Estimates, from a fitted model

# ML-estimated κ_L [W/mK]; ML-estimated volume per atom [Å^3]; ML-estimated total thermal conductivity [W/(m K)]; ML-estimated enthalpy of formation [eV per atom]
Bi2YbZn2 is 2.2 27.3 1.9 -0.41
AlCd2V is 5.9 17.50 32 -0.01
Ag2SiTe4Zn is 0.72 29.0 0.69 -0.24
Be2Ca4Sb6Sr3 is 1.8 29.7 1.6 -0.9
Bi0.4Fe4Sb11.64Sr0.92 is 1.5 22.8 1.7 -0.19
EuMg2N2 (P-3m1) is 10 14.24 9 -1.1
CuSbZn is 2.5 18.30 36 -0.12
ErPt5Sn2 is 1.6 17.95 10 -0.8